Estimates for ideal, clean interfaces

## Pm-3m TiRe(100) on Pmmn Cu3Sn(001)
ML-predicted r2SCAN+rVV10 results
work per unit area to separate the interface into two free surfaces: 3.4 J/m2

## F-43m AlSb(111)B on P-3m1 BaMg2P2(0001)
ML-predicted r2SCAN+rVV10 results
work per unit area to separate the interface into two free surfaces: 1.1 J/m2

## Pm-3m YMg(110) on P63/mmc ZrNi3(0001)
ML-predicted r2SCAN+rVV10 results
work per unit area to separate the interface into two free surfaces: 3.1 J/m2

## Pnma BiCuS2(001) on Fm-3m NaCl(100)
ML-predicted r2SCAN+rVV10 results
work per unit area to separate the interface into two free surfaces: 0.2 J/m2